crystal; space group; functional; hole mass [m_e]
MnH2Cl4; #12; ML-r²SCAN+U+rVV10; 3.04
Sr2CoRuO6; #2; ML-r²SCAN+U; 3.08
Mn3MoO6; #146; ML-r²SCAN+U; 3.11
La2AgYTe5; #36; ML-r²SCAN+rVV10; 0.48
Sr6MgCd2Cu3P7; #195; ML-r²SCAN+rVV10; 0.66
lithium strontium orthophosphate (LiSrPO4); #62; ML-DFT (r2SCAN); 3.4
K2EuSnB4O9; #71; ML-DFT (r2SCAN); 42
C10H18F6Mn4Si; P21/c; ML-r²SCAN+rVV10; 17.5
Y2CS; #194; ML-DFT (r2SCAN); 0.49
BaLu2Hf4S12; #63; ML-DFT (r2SCAN); 0.89
SrB2Sb2S7; R-3; ML-DFT (r2SCAN); 1.47
Ra2PbTiO6; #225; ML-DFT (r2SCAN); 2.00
Be8SnTe10; #17; ML-r²SCAN+rVV10; 0.50
NiInSbO6; #15; ML-r²SCAN+U; 3.7
Mg14CoGaO16; #47; ML-r²SCAN+U; 2.74
C14H9CuGe6Sn; #40; ML-r²SCAN+rVV10; 2.11